Machine-learning estimates, not calculations

Within ML-r2SCAN+rVV10, YAg(110) (Pm-3m) deposited on calcium chromate (110) (I4_1/amd) (remark: this method failed a lab check: work of separation) is found to have a work per unit area to separate the interface into two free surfaces of 2.16 J/m².